Estimates, from a fitted model

Columns: ML-estimated highest phonon frequency [cm⁻¹]; ML-estimated Debye temperature [K]
TiCo₁.₉Zn₀.₁O₄ (Fd3̄m) = 724 529
Mg0.9Cd0.1S = 348 474
Tb₂IrO₂ = 494 308
Nd2SCl4 = 313 241
Cr(OH)₂ = 3275 508
RbPt = 227 129
Zn₀.₁₉Ni₀.₈₁O = 510 564
LaOSb₂ = 358 231
Rb₅MnPd₆Br₁₉ = 276 123
P₁.₄₄C₃₄.₅₆Ag₃₀O₆ = 1810 225
CsSn₂As₂ = 222 178
ZnSn(TiO3)3 = 811 553
EuZnS3 = 356 273
Na₀.₂N₀.₈ = 2250 313
Sb₀.₇Ge₀.₃ = 213 217
NaTlS2 (R-3m) = 312 198